Estimates from a network trained on simulations for real and hypothetical materials (not simulated directly)

When rhombohedral BaGa2I6 [R3] is calculated with ML-r²SCAN+rVV10 (remark: without LO-TO splitting), the highest optical phonon frequency at Γ is 226 cm^-1. When triclinic Cu2KSbTe4 [P1] is calculated with ML-r²SCAN+rVV10 (remark: without LO-TO splitting), the highest optical phonon frequency at Γ is 202 cm^-1.